Surrogate-model predictions

formula & space group & case & functional & remark & result \\
\hline
β-Si3N4 & - & C on Si's site next to Mg on Si's site & surrogate HSE06 & - & fixed-charge binding energy (q = -4) -1.02 eV \\
zinc-blende GaSb & F-43m & Ba_Ga-Sn_Ga pair & ML-HSE06 & - & binding energy, neutral complex from neutral partners 0.92 eV \\
zinc-blende SiC & - & Pd on C's site next to Sn on C's site & ML-estimated HSE06 & shallow levels aren't counted & E(+2/+1) − E_VBM 0.71 eV \\
bixbyite In2O3 & - & interstitial In as a nearest neighbour of an extra C atom between lattice sites & estimated HSE06 & - & energy lowering upon pairing, C_i(0) + In_i(+1) + e⁻ → C_i–In_i(0) 1.45 eV \\
monoclinic HfO2 & - & Mn on Hf's site next to interstitial F & ML-estimated HSE06 & shallow levels aren't counted & 0/-1 charge-state transition energy above the VBM 1.6 eV \\
zinc-blende AlAs & F-43m & complex of tin substituting for aluminum and tungsten on the aluminum site & ML-predicted HSE06 & shallow levels aren't counted & +1/0 level, VBM-referenced 1.6 eV \\
Ga2O3 & - & interstitial N carrying total charge -1, β-phase & ML-predicted r2SCAN & - & migration barrier 1.55 eV \\
garnet Y3Al5O12 & - & As_O-V_O pair in the -1 charge state & ML-estimated HSE06 & - & migration barrier 3.73 eV \\